# Neural-network predictions (not first-principles results)

amorphous Co69P15Mo11C5 by ML-r²SCAN (remark: a learned potential made the glass; the modulus is about 15% above a fully relaxed glass's) => Young's modulus 168 GPa
amorphous Y0.7In0.3O1.09N0.27 on Si by ML-r2SCAN with hybrid band edges (remark: a learned potential made the glass; this method failed a lab check) => CBO (Y0.7In0.3O1.09N0.27 relative to Si) 0.37 eV
As3Ca2PdRh4 in P-4m2, #115 by ML-r²SCAN => predicted band gap 0.00 eV
crystalline TiWC2/ZrO2, with 4.5 O/nm² at the interface by ML-r²SCAN (remark: a learned potential made the glass) => rigid work of separation 3.48 J/m²
SmRhZn in P-62m, (10-10) surface by ML-r²SCAN => work function φ 3.00 eV
C0.64P0.22B0.14 glass by ML-r²SCAN (remark: a learned potential made the glass) => material density 4.31 g/cm³
Cu31O32Zn in Pm-3m, #221 by ML-r²SCAN => high-frequency dielectric constant ε∞ (r2SCAN) 7.20
FeMnPo2 in Pccm, #49, one polonium and one iron atom with their lattice sites swapped, charge: 0 by ML-r²SCAN => energy required to interchange two atoms on nearby lattice sites 2.72 eV
amorphous Fe43Al34B23 oxynitride with 15% N by ML-r2SCAN+rVV10 (remark: a learned potential made the glass) => per-atom formation energy -2.29 eV/atom
monolayer ZrNCl on Cu(110) by ML-r2SCAN+rVV10 => unrelaxed W_sep 0.51 J/m²
CsS4Te2 in Cmc21, #36 by ML-r²SCAN => compression modulus 13.9 GPa
Au(001) on GeO2(0001) (quartz structure) by ML-r2SCAN+rVV10 with HSE06 band edges => ΦBn 0.61 eV
amorphous Si70Nb17Ti13 oxide by ML-r2SCAN with HSE06's shift (remark: a learned potential made the glass; this method failed a lab check) => predicted optical gap E_opt from Tauc extrapolation 4.82 eV
Ba(110)/FeB-structured TiB(210) interface by ML-r2SCAN+rVV10 (remark: this method failed a lab check) => interfacial work of separation 1.77 J/m²
I4/m Nb5Te4(110) on P4mm BaTiO3(100) by ML-r2SCAN+rVV10 with HSE06 band edges (remark: this method failed a lab check) => ΦBn 0.15 eV
Sr4Mg13Ni3O24 in Imma by ML-r2SCAN+U (remark: without LO-TO splitting) => ω_max(Γ) 729 cm⁻¹